{"formula": "Y2Co2Ag3 intermetallic", "sg": "Cmmm", "xc": "ML-r2SCAN", "reflectivity for light of wavelength 633 nm [%]": 57.6}
{"formula": "KMg2Si2Bi2O7", "sg": "C2", "xc": "ML-r2SCAN", "reflectivity for light of wavelength 633 nm [%]": 35.8}
{"formula": "Ba2Pd2Pt intermetallic", "sg": "Immm", "xc": "ML-r2SCAN", "reflectivity for light of wavelength 633 nm [%]": 43.4}
{"formula": "ICuIn5", "sg": "P4/mmm", "xc": "ML-r2SCAN", "reflectivity for light of wavelength 633 nm [%]": 75.9}
{"formula": "Y5Rh5Ga intermetallic", "sg": "Cmcm", "xc": "ML-r2SCAN", "reflectivity for light of wavelength 633 nm [%]": 54.5}
{"formula": "CaAuZn2", "sg": "Fm-3m", "xc": "ML-r2SCAN", "reflectivity for light of wavelength 633 nm [%]": 80.5}
{"formula": "Ba2La2Sc intermetallic", "sg": "I4/mmm", "xc": "ML-r2SCAN", "reflectivity for light of wavelength 633 nm [%]": 61.3}
{"formula": "Ba2SbAg3Zn4", "sg": "P-4m2", "xc": "ML-r2SCAN", "reflectivity for light of wavelength 633 nm [%]": 62.5}